Learned estimates of DFT results for real and hypothetical materials.

At the ML-r²SCAN+D3 level, a-GeTeS (atomic ratio Ge:Te:S = 18:48:34) (remark: a learned potential made the glass) shows a predicted electronic band gap ignoring tail states of 1.3 eV.

At the ML-r2SCAN level, a-Si–Al–Y–O (25.2 at.% Si, 5.2 at.% Al, 4.5 at.% Y and 65 at.% O) (remark: a learned potential made the glass) shows a predicted band gap E$_g$ including band-tail states of 4.8 eV.

At the ML-r2SCAN level, a-Si–Al–La–Y–O–N (22.5 at.% Si, 9.4 at.% Al, 2.9 at.% La, 1.5 at.% Y, 59.9 at.% O and 3.8 at.% N) (remark: a learned potential made the glass) shows a predicted band gap E$_g$ including band-tail states of 3.9 eV.

According to ML-HSE06, amorphous Al49Sb33Ta13Ti5 oxide (remark: a learned potential made the glass) has a predicted band gap E$_g$ including band-tail states of 4.4 eV.

According to ML-HSE06, a-GeSiAsSbSe (atomic ratio Ge:Si:As:Sb:Se = 14:12:15:16:43) (remark: a learned potential made the glass) has a predicted electronic band gap ignoring tail states of 1.9 eV.

At the ML-r2SCAN level, a-Al–Y–Ti–Si–O (19.3 at.% Al, 8 at.% Y, 5.7 at.% Ti, 4.9 at.% Si and 62.1 at.% O) (remark: a learned potential made the glass) shows a predicted band gap E$_g$ including band-tail states of 3.4 eV.

At the ML-r²SCAN+D3 level, amorphous Sb46Se34Te20 (remark: a learned potential made the glass) shows a predicted electronic band gap ignoring tail states of 1.2 eV.

At the ML-r²SCAN+D3 level, a-GaAsTe (atomic ratio Ga:As:Te = 22:17:61) (remark: a learned potential made the glass) shows a predicted electronic band gap ignoring tail states of 1.1 eV.